ML-r²SCAN predicts that Nb6As5S4 (space group No. 189) has a width of hyperbolic range of 0.000 eV. ML-r²SCAN predicts that LaYRhZn (space group P4mm) has a width of hyperbolic range of 0.000 eV. ML-r²SCAN gives V3Ni6Sb8Te4S (space group No. 139) a width of hyperbolic range of 0.000 eV. ML-r²SCAN gives Ca10SiPN4 (space group No. 1) a width of hyperbolic range of 0.064 eV. ML-r²SCAN gives Mg5Y intermetallic (space group No. 12) a width of hyperbolic range of 0.000 eV. ML-r²SCAN predicts that Y6Si2SeS3 (space group No. 12) has a width of hyperbolic range of 0.000 eV. ML-r²SCAN predicts that calcium niobium magnesium germanide (Ca2NbMg3Ge4) (space group No. 115) has a width of hyperbolic range of 0.415 eV. ML-r²SCAN gives Nb6AgSn2Pt intermetallic (space group No. 141) a width of hyperbolic range of 0.000 eV. ML-r²SCAN predicts that Ir3Pt2Zn (space group P4/mmm) has a width of hyperbolic range of 0.000 eV. ML-r²SCAN predicts that MnCo2IrN (space group P4/mmm) has a width of hyperbolic range of 0.000 eV. ML-r²SCAN predicts that strontium cobalt boride (Sr2CoB10) (space group No. 157) has a width of hyperbolic range of 0.000 eV. ML-r²SCAN predicts that scandium thorium tantalum carbide (ScTh2TaC4) (space group No. 10) has a width of hyperbolic range of 0.000 eV.